Approximate values: calculated results with some random noise added.

For reference, the approximate HSE06 hybrid DFT segregation energy E_seg from the GaAs interior for Ga- or In-site Sc at the In0.5Ga0.5P-on-GaAs(001) interface (1.56×10¹⁴ per cm²) is -0.36 eV.
In this work, the segregation energy E_seg from the Al0.25Ga0.75As interior for Se_As at the Al0.25Ga0.75As/GaAs(001) interface (0.78×10¹⁴ per cm²) at the approximate r2SCAN meta-GGA level is about -0.02 eV.
In the case of interstitial chlorine at the interface of Si0.5Ge0.5 grown on (001)-oriented silicon (1.69×10¹⁴ per cm²) (remark: the alloy is an ordered stand-in), the segregation energy E_seg from the Si0.5Ge0.5 interior from approximate r2SCAN meta-GGA is -0.01 eV.
The predicted segregation energy E_seg from the Si0.5Ge0.5 interior for Al in place of Ge or Si at the interface of Si0.5Ge0.5 on Si(111) (1.95×10¹⁴ per cm²) (remark: the alloy is an ordered stand-in), using approximate r2SCAN meta-GGA, is about 0.07 eV.
